{"compound": "crystalline CrAl on amorphous Al2O3 with 2 O/nm² between them", "method": "ML-DFT-r2SCAN", "remark": "a learned potential made the glass; this method failed a lab check", "Φ_m,eff [eV]": 3.9}
{"compound": "Re3Sc/a-Al2O3", "method": "ML-DFT-r2SCAN", "remark": "a learned potential made the glass; this method failed a lab check", "Φ_m,eff [eV]": 3.6}
{"compound": "Nb3Tl/a-Al2O3, with 2 O/nm² at the interface", "method": "ML-DFT-r2SCAN", "remark": "a learned potential made the glass; this method failed a lab check", "Φ_m,eff [eV]": 4.2}
{"compound": "AuIn on amorphous ZrO2", "method": "ML-DFT-r2SCAN", "remark": "a learned potential made the glass; this method failed a lab check", "Φ_m,eff [eV]": 4.1}
{"compound": "Ga3La/a-Al2O3, with 4.5 O/nm² at the interface", "method": "ML-DFT-r2SCAN", "remark": "a learned potential made the glass; this method failed a lab check", "Φ_m,eff [eV]": 3.8}
{"compound": "CaLa on amorphous Al2O3", "method": "ML-DFT-r2SCAN", "remark": "a learned potential made the glass; this method failed a lab check", "Φ_m,eff [eV]": 3.3}
{"compound": "LaPb/a-ZrO2", "method": "ML-DFT-r2SCAN", "remark": "a learned potential made the glass; this method failed a lab check", "Φ_m,eff [eV]": 3.6}
{"compound": "largely disordered MoZn/a-HfO2", "method": "ML-DFT-r2SCAN", "remark": "a learned potential made the glass; this method failed a lab check", "Φ_m,eff [eV]": 4.0}
{"compound": "TcZr/a-Al2O3", "method": "ML-DFT-r2SCAN", "remark": "a learned potential made the glass; this method failed a lab check", "Φ_m,eff [eV]": 3.7}
{"compound": "CoCa/a-SiO2", "method": "ML-DFT-r2SCAN", "remark": "a learned potential made the glass; this method failed a lab check", "Φ_m,eff [eV]": 3.0}
{"compound": "crystalline HfTiC2/a-HfSiO4", "method": "ML-DFT-r2SCAN", "remark": "a learned potential made the glass; this method failed a lab check", "Φ_m,eff [eV]": 4.9}
{"compound": "crystalline Hf3MoN4/a-HfO2", "method": "ML-DFT-r2SCAN", "remark": "a learned potential made the glass; this method failed a lab check", "Φ_m,eff [eV]": 3.7}
{"compound": "WZn on amorphous HfO2 with 2 O/nm² between them", "method": "ML-DFT-r2SCAN", "remark": "a learned potential made the glass; this method failed a lab check", "Φ_m,eff [eV]": 4.2}
{"compound": "LaTi/a-SiO2", "method": "ML-DFT-r2SCAN", "remark": "a learned potential made the glass; this method failed a lab check", "Φ_m,eff [eV]": 3.1}
{"compound": "crystalline Mo3NbC4/a-Al2O3", "method": "ML-DFT-r2SCAN", "remark": "a learned potential made the glass; this method failed a lab check", "Φ_m,eff [eV]": 4.2}
{"compound": "largely disordered Si on amorphous Al2O3 with 2 O/nm² between them", "method": "ML-DFT-r2SCAN", "remark": "a learned potential made the glass; this method failed a lab check", "Φ_m,eff [eV]": 3.9}